Surrogate-model predictions

I41/amd WB (001) on top of Pn-3m Cu2O (110) / ML-r2SCAN+rVV10 (remark: this method failed a lab check: work of separation) / W_sep: 2.11 J m-2
P42/mnm IrO2 (100) on top of Fm-3m LaP (100) / ML-r2SCAN+rVV10 (remark: this method failed a lab check: work of separation) / W_sep: 2.2 J m-2
P42/mnm RuO2(100) on Cmcm CrB(021) / ML-r2SCAN+rVV10 / W_sep: 4.88 J m-2
P63/mmc Cr2AlC (0001) on top of Cmcm CsCuO (110) / ML-r2SCAN+rVV10 (remark: this method failed a lab check: work of separation) / W_sep: 0.74 J m-2
Pa-3 PdSb2 (111) on top of Pm-3m MgPd (111) / ML-r2SCAN+rVV10 / W_sep: 2.97 J m-2
Pm-3n V3Ge (100) on top of Pnma Ca2Ge (100) / ML-r2SCAN+rVV10 (remark: this method failed a lab check: work of separation) / W_sep: 1.82 J m-2
Fm-3m CaSe (100) on top of F-43m AlAs (110) / ML-r2SCAN+rVV10 / W_sep: 0.33 J m-2
Pm-3m FeNi3(111) on Pm-3m RuAl(110) / ML-r2SCAN+rVV10 / W_sep: 4.43 J m-2